Estimated by a model fitted to DFT

compound	functional	remark	work of separation [J/m²]
tetragonal TiAl(001) on a hexagonal Ti3Al(20-21) substrate	ML-r2SCAN+rVV10	-	4.43
cubic TmIn3(100) on a cubic Mg2Sn(110) substrate	ML-r2SCAN+rVV10	this method failed a lab check: work of separation	1.37
Pm-3m KMgH3(110) on Pnma NdScO3(100)	ML-r2SCAN+rVV10	-	1.96
hexagonal AuSn(10-11) on a cubic LaS(100) substrate	ML-r2SCAN+rVV10	-	1.47